A fitted model's guesses for possibly hypothetical materials:

Crystal & Space group & Theory & Interband contribution to ε$_{2}$ at 2 eV \\
\hline
tetragonal CuPtZnGe$_{2}$ & I-4m2, tetragonal & ML-r²SCAN & 18 \\
tetragonal CaRhAl & P4/nmm, tetragonal & ML-r²SCAN & 16 \\
GaPd3Au2 & Cmmm & ML-r²SCAN & 17 \\
monoclinic Ca$_{5}$Sc$_{4}$Al$_{12}$Au$_{15}$ & C2/m, monoclinic & ML-r²SCAN & 15 \\
orthorhombic Ca$_{3}$Pt$_{2}$Sb$_{3}$ & Cmcm, orthorhombic & ML-r²SCAN+rVV10 & 14 \\
tetragonal VPtRh$_{6}$ & P4/mmm, tetragonal & ML-r²SCAN & 40 \\
rhombohedral V$_{3}$W$_{3}$Al$_{2}$ & R32, rhombohedral & ML-r²SCAN & 30 \\
cubic YMg$_{5}$ScAg$_{2}$Pt$_{2}$ & F-43m, cubic & ML-r²SCAN & 13 \\
hexagonal Re$_{3}$TcC$_{2}$ & P6$_{3}$/mmc, hexagonal & ML-r²SCAN & 20 \\
orthorhombic CaRhAgSb$_{2}$ & Cmce, orthorhombic & ML-r²SCAN+rVV10 & 11 \\
trigonal BaScCu$_{2}$Ga$_{2}$ & P-3m1, trigonal & ML-r²SCAN & 16 \\
Sr3Pd2Mg3 & Pmn21 & ML-r²SCAN & 8 \\
SiBi & P63/mmc & ML-r²SCAN & 17 \\
tetragonal SrIrPdZr$_{2}$ & P4/nmm, tetragonal & ML-r²SCAN & 14 \\
tetragonal Sr$_{2}$La$_{4}$As$_{3}$O$_{2}$ & I4/mmm, tetragonal & ML-r²SCAN+rVV10 & 3.6 \\
tetragonal NbRu$_{5}$Ge$_{4}$ & P4/mmm, tetragonal & ML-r²SCAN & 19 \\
orthorhombic Sr$_{2}$Pd$_{3}$ZnAs$_{4}$ & Imm2, orthorhombic & ML-r²SCAN & 9 \\
Ba2CuTe3 & Pnma & ML-r²SCAN & 1.2 \\
tetragonal Sn$_{5}$ZnSe$_{4}$ & I4/m, tetragonal & ML-r²SCAN+rVV10 & 34 \\
hexagonal CaGaIn & P-6m2, hexagonal & ML-r²SCAN & 39 \\
orthorhombic Y$_{3}$BiRh & C222$_{1}$, orthorhombic & ML-r²SCAN+rVV10 & 12 \\
tetragonal Ti$_{8}$PdPt$_{3}$ & I4$_{1}$/amd, tetragonal & ML-r²SCAN & 28 \\
orthorhombic LaGe$_{2}$Ga & Cmcm, orthorhombic & ML-r²SCAN & 21 \\
tetragonal Ca$_{5}$CuIr$_{4}$ & P4/mmm, tetragonal & ML-r²SCAN & 9 \\